Properties predicted by machine learning for known or invented materials:

| Crystal | Symmetry | System | Functional | Remark | Result |
|---|---|---|---|---|---|
| Fe3 La2 Mn1 Sn12 Y2 | P2/m, no. 10 | - | ML-r2SCAN | - | bulk modulus 68 GPa |
| Ag3Sn(100) deposited on In2Se3(10-10) | - | - | ML-r2SCAN+rVV10 | this method failed a lab check | work of separation 0.68 J/m² |
| W1 Zr1 | Fd-3m, no. 227 | (Zr_W + W_Zr) defect complex, charge: 0 | ML-r2SCAN | - | energy to exchange two nearby atoms 0.32 eV |
| Ag3In8Ga | Pm-3m | (111) surface | ML-r2SCAN | - | surface energy 0.56 J/m2 |
| CrI3(0001) deposited on LiI(110) | - | - | ML-r2SCAN+rVV10 | this method failed a lab check | work of separation 0.18 J/m² |
| Ag3 La1 Se3 | R-3, no. 148 | - | ML-r2SCAN | - | formation energy -0.93 eV/atom |
| C1 Ge1 V2 | R-3m, no. 166 | - | ML-r2SCAN | - | plasma frequency 4.28 eV |
| glassy Nb–Si–N (26 at.% Nb, 37 at.% Si and 37 at.% N, 1.766 g/cm3) | - | - | ML-r2SCAN | a learned potential made the glass | static dielectric constant 12.9 |
| PtSn in contact with GaN(000-1) | - | - | ML-r2SCAN | - | interface energy 1.67 J/m² |
| Y0.7Mg0.3O1.35–GaAs interface | - | - | ML-r2SCAN with hybrid band edges | a learned potential made the glass; this method failed a lab check | electron barrier 1.77 eV |
| I1 La1 O6 Sr1(0001) surface | P-31c, no. 163 | - | ML-r2SCAN | - | ionization energy 5.11 eV |
| PdBi2/1L-antimonene | - | - | ML-r2SCAN+rVV10 | - | unrelaxed work of separation 0.35 J/m² |